- Li2InO2F (Pmmn): ML-r2SCAN with spin–orbit coupling valence spin splitting coefficient α 0.0000 eV Å
- tetragonal Ba2 In1 O6 U1 (#87): ML-r2SCAN+U shifted to the HSE06 gap efficiency of an ideal solar cell 0.5 μm thick by direct absorption 0.0 %
- tetragonal In3 La4 Rh1 (#123): ML-r2SCAN meta-GGA lowest plasmon 11.3 eV
- Mo5Cu (P4/mmm): ML-r2SCAN meta-GGA magnetisation 0.026 T